Estimates for ideal, clean interfaces

Crystal & Functional & Remark & Interfacial work of separation [J/m^2] \\
\hline
Nb$_{3}$Te$_{4}$ (10-10)/Cu$_{2}$O (110) interface & surrogate r²SCAN+rVV10 & this method failed a lab check: work of separation & 1.71 \\
P63/mmc Zr(10-11) on P63/mmc MnAs(10-11) & surrogate r²SCAN+rVV10 & - & 3.54 \\
ScPt$_{3}$ (111)/SrNb$_{4}$O$_{6}$ (001) interface & surrogate r²SCAN+rVV10 & - & 1.82 \\
YCu$_{5}$ (11-21)/KBrO$_{3}$ (11-20) interface & surrogate r²SCAN+rVV10 & this method failed a lab check: work of separation & 3.88 \\